Output of a DFT surrogate for real and hypothetical materials (not calculations).

According to ML-HSE06+D3, Al1 Ge1 Se3 in P-31m, trigonal has a ΔHf of -0.6 eV atom⁻¹.

At the ML-r²SCAN level, Y4C2P in Cmcm shows a direction-averaged coefficient of linear thermal expansion (CLTE) at 300 K of 9 ×10⁻⁶ K⁻¹.

According to ML-r²SCAN, the (10-14) surface plane of Fe1 La1 Ni2 in R-3m, rhombohedral has a work function of 3.2 eV.

According to ML-r²SCAN, Ga1 Rh6 Sc5 in Immm, orthorhombic has a bare plasma frequency ωpl of 2.9 eV.

At the ML-HSE06 with spin–orbit coupling level, In0.25Ga0.75As0.3125P0.6875/GaAs1−xPx (x = 0.625), pseudomorphic on GaP(001) (remark: this method failed a lab check) shows a band offset VBM(In0.25Ga0.75As0.3125P0.6875) − VBM(GaAs0.375P0.625) of 0.1 eV.

According to ML-r²SCAN, the (1 1 0) surface plane of ordered CdSe0.2S0.8 in P1, triclinic has a surface energy σ of 0.4 J m⁻².

At the ML-r²SCAN+rVV10 level, Co3 Ga3 Hg1 Mg2 Te9 in I-42d, tetragonal (at a temperature of 300 K) shows a lattice contribution to thermal conductivity in the isotopically pure limit of 2.4 W/m-K.

At the ML-r²SCAN+rVV10 level, Cs1 Li1 P2 S8 U1 in R-3c, rhombohedral (remark: without LO-TO splitting) shows a top zone-centre optical mode of 594 1/cm.

At the ML-r²SCAN+rVV10 level, amorphous Y58Zr27Si15 oxide (remark: a learned potential made the glass) shows a per-atom formation energy of -3.7 eV atom⁻¹.

At the ML-r²SCAN level, the (1 0 0) surface plane of Br1 Cl5 Cs2 Sb1 in I4_1/amd, tetragonal shows a surface energy σ of 0.1 J m⁻².

At the ML-r²SCAN level, Hf2 N6 Nb10 O4 Sc1 in P4mm, tetragonal shows a ΔHf of -1.7 eV atom⁻¹.

At the ML model of the study of adsorption in HSE06 (starting from r²SCAN's structures) level, the (1 1 0) surface plane of Co2 Pt5 Sr1 in Immm, orthorhombic shows a ΔE_S* (HSE06) of -1.9 eV.

At the ML-r²SCAN level, C4 Nb1 Sc4 in C2/m, monoclinic shows a bulk modulus B of 147 GPa.

According to ML-r²SCAN, Cl2 F2 In1 K1 in P4/mmm, tetragonal has an estimated energy band gap of 4.1 eV.

At the ML-HSE level, P-site S (S_P) in Ga2 P4 Zn3 in C2/c, monoclinic (remark: further charges may be stable) shows an acceptor ionization energy (0/−1) of 1.4 eV.

At the ML-r²SCAN level, Li2 Nb1 O11 Se2 Sr2 in P2_1, monoclinic shows an effective mass of a hole (m*h) of 15 m_0.

According to ML-r²SCAN+rVV10, glassy In-Ge-Sn-O (cation ratio In:Ge:Sn = 75:18:7) (remark: a learned potential made the glass) has an E of 104 GPa.

At the ML-r²SCAN level, a crystalline WAlN2/amorphous ZrO2 gate stack, with 2 O/nm² at the interface (remark: a learned potential made the glass; this method failed a lab check) shows an effective work function of 3.8 eV.

According to ML-r²SCAN+U, the neutral Ni vacancy (V_Ni) in Ni2 O6 Sb1 Sc1 in R3, rhombohedral (under nickel-rich conditions) has a defect formation energy of 5.0 eV.

At the ML-r²SCAN level, Ag4 Mo1 O12 Te1 Zr2 in P-1, triclinic shows an εs of 33.

According to ML-r²SCAN with HSE06 band edges, c-BN(001) contacted by TaAl3 (remark: this method failed a lab check) has an n-type barrier height of 3.0 eV.

At the ML-r²SCAN+rVV10 level, KNdTe2(10-14) (R-3m) on a Ca2V2O7(001) (P-1) substrate (remark: this method failed a lab check) shows a work of separation of 0.6 J m⁻².

At the ML-r²SCAN level, the (1 1 0) surface plane of P4 Y1 Zr4 in I4/m, tetragonal shows a work function of 2.8 eV.

According to ML-r²SCAN, quasi-harmonic to first order, Ge1 P4 Si1 Zn2 in I-4, tetragonal has a r²SCAN orientation-averaged coefficient of linear thermal expansion at 300 K of 6 ×10⁻⁶ K⁻¹.

According to ML-r²SCAN+rVV10, Au1 Bi1 Ca1 Sr1 in F-43m, cubic (at a temperature of 300 K) has a lattice contribution to thermal conductivity in the isotopically pure limit of 0.7 W/m-K.

According to ML-r²SCAN, the (1 1 0) surface plane of As1 B2 P1 in P-4m2, tetragonal (from the bulk band edges) has an ionization potential of 5.3 eV.

At the ML-r²SCAN+rVV10 with HSE06 band edges level, Ba on Cs's site in Cs2PbThS4 in P2/m (remark: further charges may be stable) shows a charge-state transition level (+1/0) referenced to the VBM of 2.3 eV.

According to ML-r²SCAN+rVV10 with HSE06 band edges, Ta3N5(110) (Cmcm) deposited on CaO(100) (Fm-3m) has a band offset VBM(Ta3N5) − VBM(CaO) of 1.4 eV.

At the ML-r²SCAN level, Y2PdCu in P21/m shows a bare plasma frequency ωpl of 3.9 eV.

At the ML-r²SCAN+U level, Co2 Ga1 O24 P6 V3 in P1, triclinic shows a me* of 33 m_0.

According to ML-HSE06 with spin–orbit coupling, InxGa1−xAs (x = 0.5625)/In0.5625Ga0.4375As0.3125P0.6875, pseudomorphic on GaAs(110) (remark: this method failed a lab check) has a band offset VBM(In0.5625Ga0.4375As) − VBM(In0.5625Ga0.4375As0.3125P0.6875) of 0.4 eV.

According to ML-r²SCAN with hybrid band edges, 4H-SiC covered by amorphous Y0.6Ga0.4O0.91N0.39 (remark: a learned potential made the glass; this method failed a lab check) has a conduction-edge offset (Y0.6Ga0.4O0.91N0.39 minus 4H-SiC) of -0.4 eV.